Please note that all values here are machine-learned estimates of the indicated method's results, not actual calculations or measurements. Some random noise has been added.

For W on Si's site next to interstitial Na in diamond cubic Si (Fd-3m), surrogate DFT-HSE06 gives the pair binding energy for neutral defects (positive = bound) as 1.31 eV.
Using surrogate DFT-HSE06, we find that the total vacancy-dopant binding energy for a cluster of four Se substituted next to a vacancy in Ge (germanium) (remark: all defects neutral) is 8.3 eV.
Surrogate DFT-HSE06 pair binding energy for neutral pair from neutral constituents (positive means attraction) for the Mg-Sn pair (Mg_Si–Sn_Ge) in zinc-blende SiGe (F-43m, No. 216, ordered alloy): -0.2 eV.
Question: For interstitial Mn next to interstitial O in diamond cubic Si (Fd-3m), what is the E_b (neutral defects, positive = bound) in surrogate DFT-HSE06? Answer: 0.5 eV.
At the surrogate DFT-HSE06 level, the complex binding energy for neutral pair from neutral constituents (energy released on pairing) for Ru_Ge–P_Ge in germanium is about 1.2 eV.
Entry for As on Ge's site next to interstitial Au in diamond-cubic Ge (Fd-3m): surrogate DFT-HSE06 association energy (neutral defects, energy released on pairing) = about 0.31 eV.
This section concerns the H-Pd pair (H$_{\mathrm{Ge}}$–Pd$_{\mathrm{Ge}}$) in Ge, whose E$_{bind}$ (neutral defects, positive means attraction) in surrogate DFT-HSE06 is about 1.7 eV.
Modelling a cluster of three S substituted next to a vacancy in diamond cubic silicon after capturing a single Ag interstitial with surrogate DFT-HSE06, one finds that the interstitial trapping energy (energy before capture minus energy after, neutral charge states throughout) is 3.1 eV.
With surrogate DFT-HSE06, the stepwise interstitial binding energy for the complex formed when an extra Zr atom between lattice sites joins the SV complex in Ge (remark: all defects neutral) is about 3.6 eV.
Within surrogate DFT-HSE06, the E$_{b}$ (isolated defects minus complex) for neutral defects for substitutional ruthenium complexed with an interstitial lithium atom in α-germanium comes to 1.4 eV.
Evaluating the binding energy E_b for neutral defects (energy released on pairing) for a Naᵢ-S_Ge pair in zinc blende SiGe (#216, ordered alloy structure) with surrogate DFT-HSE06 gives 1.0 eV.
Question: For a defect pair of a Ni substitutional on Si and a Zr substitutional on Ge in zincblende SiGe (an ordered alloy), what is the binding energy (positive if they attract) (between neutral defects) in surrogate DFT-HSE06? Answer: 1.7 eV.
For interstitial Na next to a substitutional Li impurity (Na_i–Li_Si) in Si-I, the E_b for neutral defects (positive means attraction) at the surrogate DFT-HSE06 level of theory is 1.2 eV.
The value we adopt for the surrogate DFT-HSE06 pairing energy for neutral pair from neutral constituents (energy cost of separating the pair) of Au on Si's site next to Y on Si's site in diamond cubic Si (Fd-3m) is about 2.2 eV.
The short answer is that the surrogate DFT-HSE06 binding energy (positive if they attract) (between neutral defects) for a palladium–carbon defect pair (Pd_Ge–C_i) in α-Ge is 1.68 eV.
For the (Li_{i}–Br_{Ge}) defect complex in Ge, we find the surrogate DFT-HSE06 binding energy (positive if they attract) (between neutral defects) to be 1.30 eV.
For a system consisting of Sn_Ge-Fe_Ge in diamond-cubic germanium, the surrogate DFT-HSE06 complex binding energy (neutral defects, > 0 is attractive) is 0.05 eV.
Our surrogate DFT-HSE06 estimate of the E_bind (positive = bound) for neutral defects for Li_{Ge}–Pt_{Si} in zinc-blende SiGe (an ordered alloy) is 2.6 eV.
